ML-r2SCAN+D3 predicts that amorphous As20Ga4Te76 (remark: a learned potential made the glass) has a predicted gap without tail states of 0.91 eV.